Q: What does ML-r2SCAN give for Co3 Cu4 Pd1 Pt1 Rh1 in P4/mmm?
A: The Fermi-level density of states is 0.552 per eV per atom.

Q: What does ML-r2SCAN give for Rh5 Sc4 Ta1 in P4/mmm?
A: The Fermi-level density of states is 0.601 per eV per atom.

Task: estimate the ML-r2SCAN result for Sc5O3S8 in R-3m.
Answer: Fermi-level density of states 0.221 per eV per atom

Q: What does ML-r2SCAN give for Mo9H5W6N10 in Cmmm?
A: The Fermi-level density of states is 0.256 per eV per atom.

Q: What does ML-r2SCAN give for RhAuZn2 in Fm-3m?
A: The Fermi-level density of states is 0.465 per eV per atom.

Q: What does ML-r2SCAN give for Al1 Si3 in P1̄?
A: The Fermi-level density of states is 0.110 per eV per atom.

Task: estimate the ML-r2SCAN result for Cu3 Fe1 Ti2 in P3̄m1.
Answer: Fermi-level density of states 0.63 per eV per atom

Q: What does ML-r2SCAN give for N8 Re1 Sc6 in Fm3̄m?
A: The Fermi-level density of states is 0.179 per eV per atom.

Task: estimate the ML-r²SCAN+rVV10 result for Ac4 Te3 Tl1 in Pm3̄m.
Answer: Fermi-level density of states 0.398 per eV per atom

Q: What does ML-r2SCAN give for Cu10 Ga5 La12 Zn6 in P3m1?
A: The Fermi-level density of states is 0.62 per eV per atom.

Q: What does ML-r²SCAN+rVV10 give for zirconium silicon selenide in I4/mmm?
A: The Fermi-level density of states is 0.154 per eV per atom.

Q: What does ML-r2SCAN give for Al1 Ga1 La3 Si2 in Imm2?
A: The Fermi-level density of states is 0.437 per eV per atom.

Task: estimate the ML-r2SCAN result for Hf7Zr9Ti6Si10Sn3 in R3m.
Answer: Fermi-level density of states 0.486 per eV per atom

Q: What does ML-r2SCAN give for C1 Sn1 Sr1 in Cmce?
A: The Fermi-level density of states is 0.210 per eV per atom.

Task: estimate the ML-r2SCAN result for Ni2Fe2Zn3 in I4/mmm.
Answer: Fermi-level density of states 0.491 per eV per atom

Q: What does ML-r2SCAN give for Co3 Pt1 Y8 Zn1 in C2/m?
A: The Fermi-level density of states is 0.76 per eV per atom.